1. Ca4GeCl4 in C2/m: ML-HSE06 predicted electronic band gap 1.16 eV
2. Y$_6$ZrN$_7$ in R$\bar{3}$: ML-r2SCAN resistivity ρ at 300 K 20.3 micro-ohm cm
3. amorphous Zr$_{23}$Hf$_{13.5}$O$_{44.4}$N$_{19}$: ML-r2SCAN+rVV10 (remark: a learned potential made the glass) material density 7.18 g/cc
4. stack with a mixed oxide of actinium (50%) and protactinium (50%) between amorphous SiO$_2$ and amorphous HfO$_2$ at a coverage of 3.6×10¹⁴ cations/cm²: ML-r2SCAN (remark: a learned potential made the glass; this method failed a lab check; the HfO2 is largely crystalline) ΔV$_{th}$ -0.351 V
5. amorphous Se-As-Te-S (20 at.% As, 15 at.% Te and 14 at.% S, balance Se): ML-r2SCAN+rVV10 (remark: a learned potential made the glass) formation energy 0.04 eV atom⁻¹
6. Cd$_3$BeS$_4$ in I$\bar{4}$2m, Cd vacancy migration, ion charge: 2, path: the easiest: ML-r2SCAN on a learned potential's paths barrier height for migration 0.87 eV
7. InN in R3m, Al on In's site: an ML model of the study of a defect (r2SCAN, against HSE06's band edges) (remark: further charges may be stable) defect formation energy at mid-gap under the most favorable growth conditions 0.16 eV
8. B$_2$SbP(100) in I$\bar{4}$2d: ML-r2SCAN+rVV10 VBM depth below vacuum 5.06 eV
9. amorphous Se-Te-P-Ge (40 at.% Te, 11 at.% P and 3 at.% Ge, balance Se): ML-r2SCAN+rVV10 (remark: a learned potential made the glass) material density 4.78 g/cc
10. CaCoHg$_8$Au$_2$ in Fm$\bar{3}$m: ML-PBEsol resistivity ρ at 300 K 40.6 micro-ohm cm
11. Ag$_2$AlGaS$_4$ in I$\bar{4}$, S vacancy ($\mathrm{V_{S}}$): ML-r2SCAN with HSE06 band edges (remark: further charges may be stable) transition level ε(1-/0) measured from the VBM 2.28 eV
12. Sm$_4$In$_3$Co$_2$ in P2/m, neutral Co vacancy ($\mathrm{V_{Co}}$), Co-rich limit: ML-r2SCAN formation enthalpy 0.42 eV
13. BiHoS3 in R3m: ML-r2SCAN ΔE$_f$ -1.37 eV atom⁻¹
14. amorphous Si-P (45 at.% P, balance Si): ML-r2SCAN (remark: a learned potential made the glass) formation energy 0.02 eV atom⁻¹
15. monolayer PdS2 on MoSi2(110): ML-r2SCAN+rVV10 with HSE06 band edges (remark: this method failed a lab check) n-type barrier height 0.67 eV
16. MoNi3 on c-BN(110): ML-r2SCAN with HSE06 band edges (remark: this method failed a lab check) n-type barrier height 3.02 eV